Approximate values: calculated results with some random noise added.

Approximate DFT-r2SCAN puts the (+/0) level relative to the valence band maximum for the beryllium-phosphorus pair (Be(In)–P(In)) in ZB indium monophosphide at 0.36 eV.
The (3+/+) level relative to the valence band maximum obtained with approximate DFT-HSE06 for the sulfur-fluorine pair (S(C)–Fᵢ) in 4H-carborundum is -0.01 eV.
For the (+/0) level relative to the valence band maximum for F on O's site next to Si on Hf's site in monoclinic HfO2 (P21/c), the approximate DFT-HSE06 value is about 4.65 eV.
Within approximate PBE0, the (+/0) level relative to the valence band maximum for the carbon-sodium pair (C(O)–Naᵢ) in low quartz (silicon(IV) oxide) (remark: C_O–Na_i(+1) is lower with its parts further apart) comes to about 3.77 eV.
For the vacancy-lithium pair (Va(Ge)–Liᵢ) in diamond-cubic germanium (remark: the atom fills the vacancy), we find the approximate DFT-r2SCAN (−/2−) level relative to the valence band maximum to be about -0.6 eV.
If approximate DFT-HSE06 is used for Sr on Hf's site in monoclinic HfO2 (P21/c) (remark: the host may rearrange around Sr_Hf(+2); the host may rearrange around Sr_Hf(+1)), the resulting (2+/+) level relative to the valence band maximum is 0.59 eV.
Next is the nitrogen-tantalum pair (N(O)–Ta(Hf)) in ferroelectric orthorhombic hafnium dioxide (remark: some electrons of N_O–Ta_Hf(-3) may be the host's own), where approximate DFT-r2SCAN puts the (−/3−) level relative to the valence band maximum at 4.19 eV.
Within approximate DFT-HSE06, the (2+/0) level relative to the valence band maximum for the carbon-vacancy pair (C(As)–Va(As)) in zinc-blende gallium monoarsenide comes to about 0.55 eV.
Note on the carbon-iron pair (C(O)–Fe(Ga)) in monoclinic gallia: (−/2−) level relative to the valence band maximum with approximate PBE0 is about 5.00 eV.
The approximate DFT-r2SCAN data give the (−/2−) level relative to the valence band maximum for C on O's site next to Mg on Si's site in α-quartz SiO2 (P3221) as 4.6 eV.
According to approximate DFT-HSE06, the (−/2−) level relative to the valence band maximum for the aluminum-tin pair (Al(Si)–Sn(Si)) in low quartz (silicon(IV) oxide) (remark: some electrons of Al_Si–Sn_Si(-2) may be the host's own) equals about 6.94 eV.
The approximate DFT-r2SCAN functional places the (+/0) level relative to the valence band maximum for the boron-scandium pair (B(Si)–Sc(Si)) in 4H-carborundum (P6₃mc, #186) (remark: at or just beyond a band edge in HSE06) at about 0.2 eV.
The approximate DFT-r2SCAN data give the acceptor ionization energy (0/−) for the gallium-oxygen pair (Ga(As)–O(As)) in zinc-blende gallium monoarsenide as 0.50 eV.
In the case of the titanium-vacancy pair (Ti(Hf)–Va(Si)) in zircon-type hafnium(IV) silicate (remark: Ti_Hf–v_Si(-4) may not be converged; the host may rearrange around Ti_Hf–v_Si(-5); Ti_Hf–v_Si(-5) may not be converged; Ti_Hf–v_Si can rearrange into a lower defect), the (4−/5−) level relative to the valence band maximum from approximate DFT-r2SCAN is 5.53 eV.
Q: What is the approximate DFT-r2SCAN (−/4−) level relative to the valence band maximum for the magnesium-vacancy pair (Mg(Sc)–Va(Sc)) in cubic scandium(III) oxide (remark: Mg_Sc–v_Sc(-4) may not be converged)? A: 1.44 eV.
Within the approximate DFT-r2SCAN approximation, the (−/2−) level relative to the valence band maximum for the zinc-vacancy pair (Zn(Ga)–Va(Ga)) in hexagonal gallium mononitride (remark: Zn_Ga–v_Ga can rearrange into a lower defect) takes the value about 0.6 eV.
Estimated (0/2−) level relative to the valence band maximum for the sulfur-silicon pair (S(O)–Si(Hf)) in monoclinic hafnium dioxide (remark: some electrons of S_O–Si_Hf(-2) may be the host's own; a level of S_O–Si_Hf may be missing) (approximate PBE0): about 6.14 eV.
